Estimated by a model fitted to DFT

Formula & Case & Functional & Remark & Transition level below conduction band (-1/-3) [eV] \\
\hline
m-HfO2 & potassium atom occupying a hafnium site paired with sulfur in place of one oxygen atom & estimated HSE06 & shallow levels aren't counted & 2.67 \\